Calculated results with some random noise added

Within approximate HSE06, substitutional N on the O sublattice in HfZrO4 (space group Pc) (an ordered alloy) is found to have a location of ε(+3/+2) above the valence band edge of 1.31 eV.